Approximate values from a learned model (not simulated directly)

| compound | functional | remark | conduction-band offset (BiGaO3 minus SrHf0.5Sn0.5O3) [eV] |
|---|---|---|---|
| SrHf0.5Sn0.5O3/BiGaO3 heterojunction, strained to NaTa0.25Sb0.75O3 (001) | an ML model of a dielectric-dependent hybrid + spin-orbit coupling | this method failed a lab check | -2.10 |